Approximate values from a learned model (not first-principles results).

Calculations on SiGaO$_x$ glass (Si:Ga = 72:28) with ML-r2SCAN+rVV10 (remark: a learned potential made the glass) yield a density of 2.8 g/cm³.